Surrogate-model predictions

| formula | space group | case | method | remark | result |
|---|---|---|---|---|---|
| cubic diamond (C) | - | substitutional vanadium complexed with substitutional sulfur | ML-estimated DFT-HSE06 | shallow levels aren't counted | (2+/+) defect level above the top of the valence band 0.99 eV |
| 4H-SiC | P63mc | Sc on Si's site next to interstitial vanadium (V, which isn't a vacancy) | estimated DFT-HSE06 | shallow levels aren't counted | (2+/+) defect level above the top of the valence band 1.04 eV |
| HfO2 | Pca21 | Sc on Hf's site next to Se on O's site | ML-DFT-HSE06 | shallow levels aren't counted | (7+/5+) defect level above the top of the valence band 0.64 eV |
| BN | F-43m | vacancy–niobium defect pair (V_B–Nb_B) | ML-estimated DFT-HSE06 | shallow levels aren't counted | (+/0) defect level above the top of the valence band 1.94 eV |
| Si | - | lithium–palladium defect pair (Li_i–Pd_Si) | ML-predicted DFT-HSE06 | shallow levels aren't counted | (+/0) defect level above the top of the valence band 0.49 eV |
| aluminum nitride (AlN) | - | iron–carbon defect pair (Fe_Al–C_Al) | ML-predicted DFT-HSE06 | shallow levels aren't counted | (0/−) defect level above the top of the valence band 4.35 eV |
| gallium nitride (GaN) | - | silicon–silver defect pair (Si_Ga–Ag_Ga) | ML-DFT-HSE06 | shallow levels aren't counted | (+/0) defect level above the top of the valence band 0.5 eV |
| hexagonal La2O3 | - | vacancy–sulfur defect pair (V_O–S_O) | ML-predicted DFT-HSE06 | shallow levels aren't counted | (2+/+) defect level above the top of the valence band 4.03 eV |
| hafnium zirconium oxide (HfZrO4) | Pc | tellurium–carbon defect pair (Te_O–C_O), an ordered alloy | ML-estimated DFT-HSE06 | shallow levels aren't counted | (2−/4−) defect level above the top of the valence band 5.49 eV |
| α-Al2O3 | R-3c | tin–carbon defect pair (Sn_Al–C_O) | estimated DFT-HSE06 | shallow levels aren't counted | (3+/+) defect level above the top of the valence band 2.46 eV |
| alpha-quartz SiO2 | - | silicon–copper defect pair (Si_i–Cu_Si) | estimated DFT-HSE06 | shallow levels aren't counted | (−/2−) defect level above the top of the valence band 6.28 eV |
| cubic Y2O3 | Ia-3 | Ca on Y's site next to interstitial F | ML-DFT-HSE06 | shallow levels aren't counted | (0/−) defect level above the top of the valence band 1.28 eV |